Q: What does ML-G0W0 with spin-orbit coupling give for orthorhombic Ba$_{6}$Sn$_{4}$S$_{13}$ in Cmmm, No. 65?
A: The predicted band gap is 1.79 eV.

Task: estimate the ML-r2SCAN+U result for rhombohedral NaCu$_{3}$O$_{2}$ in R-3m, No. 166 (at a temperature of 300 K).
Answer: isotopically pure lattice thermal conductivity 3.4 W/(m K)